Estimated by a model fitted to DFT

Calculations on Cd(0001) on BeAl2O4(100) (olivine structure) with estimated r2SCAN+rVV10 (remark: this method failed a lab check: a work of adhesion's change between two substrates) yield a work of separation of 1.07 J/m². Calculations on TaGe2(10-10)/PtSn(10-10) with estimated r2SCAN+rVV10 yield a work of separation of 2.34 J/m². Calculations on RuO2(100)/ThN(100) with estimated r2SCAN+rVV10 yield a work of separation of 4.04 J/m². With estimated r2SCAN+rVV10, we obtain for SrPd2(110)/YRh2(100) a work of separation of 2.79 J/m². With estimated r2SCAN+rVV10, we obtain for In2O3(100)/LiCl(100) a work of separation of 0.68 J/m². Calculations on P63/mmc Hf2S(0001) on R-3m CuGaO2(11-20) with estimated r2SCAN+rVV10 (remark: this method failed a lab check: work of separation) yield a work of separation of 3.14 J/m². Calculations on LaNi2(100)/InTaO4(110) with estimated r2SCAN+rVV10 (remark: this method failed a lab check: work of separation) yield a work of separation of 3.01 J/m². Calculations on cubic La(110)/ErSb(100) with estimated r2SCAN+rVV10 yield a work of separation of 1.59 J/m². With estimated r2SCAN+rVV10, we obtain for the Ce(001)/calcite-type MgCO3(10−14) interface (remark: this method failed a lab check: a work of adhesion's change between two substrates) a work of separation of 0.64 J/m². With estimated r2SCAN+rVV10, we obtain for Ni(001) on MoO3(100) (molybdite structure) (remark: this method failed a lab check: a work of adhesion's change between two substrates) a work of separation of 1.65 J/m². Calculations on PdF4(010)/Si2N2O(110) with estimated r2SCAN+rVV10 yield a work of separation of 2.5 J/m². Calculations on Cu3Al(100)/Li2CN2(101) with estimated r2SCAN+rVV10 (remark: this method failed a lab check: work of separation) yield a work of separation of 0.49 J/m².